Surrogate-model predictions

NdCd(110)/LaBr3(11-20); surrogate r²SCAN+rVV10 (remark: this method failed a lab check: work of separation); ideal work of separation (W_sep): 0.57 J m-2